Rough figures, taken from calculations and perturbed at random

| Compound | Symmetry | Case | Functional | Binding energy (positive if they attract) (between neutral defects) [eV] |
|---|---|---|---|---|
| monoclinic HfO2 | P21/c | nearest-neighbour pair of the Si_Hf substitutional defect and substitutional W on the Hf site | approximate HSE06 | -0.04 |